Output of a DFT surrogate for real and hypothetical materials (not simulated directly):

trigonal Hf2 Mn6 Mo1 W3 (space group P3m1) was studied in ML-DFT (r2SCAN), where its interband ε2 (0.75 eV) equals 56.
monoclinic La1 O8 Tl1 W2 (space group P2) was studied in ML-DFT (r2SCAN), where its bulk over shear modulus equals 2.21.
Within ML-r²SCAN+rVV10, Al(100) on top of Au(111) is found to have a shortest distance across of 2.53 Å.
triclinic Ag4 Np3 Pu1 S8 (space group P-1) was studied in ML-r²SCAN shifted to the HSE06 gap, where its estimated onset above band gap equals 0.122 eV.
tetragonal Co1 Ir1 Mn6 (space group I4/mmm) was studied in ML-DFT (r2SCAN), where its elastic constant (C44) equals 118.3 GPa.
Within ML-DFT (r2SCAN), monoclinic Ba1 Ga2 O4 (space group P21/m) is found to have a strongest infrared line's intensity of 1078 km/mol.
a-B2O3-SiO2-Al2O3 (29 mol% B2O3 and 23.7 mol% Al2O3, balance SiO2) was studied in ML-r²SCAN+rVV10 (remark: a learned potential made the glass), where its mean coordination of the cations equals 3.69.
Within ML-r²SCAN+U, trigonal Mo2 Ni1 O7 (space group P-3) is found to have a lead of parallel spins over the best other order of -1 meV per magnetic atom.